- tetragonal Ti3Ir4Rh (space group I4/mmm): ML-DFT-r2SCAN abs(P(EF)) 4.6 %
- tetragonal Sn3Rh5B2 (space group P4/mbm), neutral Rh vacancy (V_Rh), Rh-rich limit: ML-DFT-r2SCAN change in total magnetic moment 0.00 Bohr magnetons
- monoclinic Ba3Sr3SO5 (space group P2): ML-r²SCAN shifted to the HSE06 gap RI at 589 nm 2.01
- rhombohedral InMg2AlO6 (space group R3): ML-r²SCAN+U shifted to the HSE06 gap α at 589 nm (direct transitions only) 0.0 per μm
- orthorhombic K2VS3 (space group Cmcm): ML-r²SCAN+rVV10 shifted to the HSE06 gap α at 589 nm (direct transitions only) 5.5 per μm
- monoclinic Re2NS2Cl11 (space group C2/c): ML-r²SCAN shifted to the HSE06 gap with spin–orbit coupling η_max of an ideal 0.5 μm thick solar cell (direct transitions only) 17.5 %
- triclinic Hf6O12(O2) (space group P-1): ML-r²SCAN+rVV10 ρ 9.3 g cm⁻³
- monoclinic C10H8I2CdCl2N2 (space group P21/c): ML-r²SCAN+rVV10 estimated logarithmic volume derivative of the minimum direct bandgap 0.32 eV